According to ML-HSE06 + spin-orbit coupling, In0.4375Al0.5625As0.25P0.75/Ge on GaAs(110) (remark: this method failed a lab check) has a hole barrier from the first layer into the second layer of -1.20 eV.

According to ML-r²SCAN with HSE06 band edges, Ge on Al's site in AlN (Fm-3m) (remark: further charges may be stable) has a charge-state transition level (0/-1) referenced to the VBM of 3.91 eV.

According to ML-HSE06 + spin-orbit coupling, GaAsP (12.5% P)/ZnS on ZnSe(001) (remark: this method failed a lab check) has a hole barrier from the first layer into the second layer of 1.34 eV.

At the ML model of an optimally tuned hybrid with spin-orbit coupling level, double perovskite Rb2NaInF6 shows an estimated electronic band gap of 11.03 eV.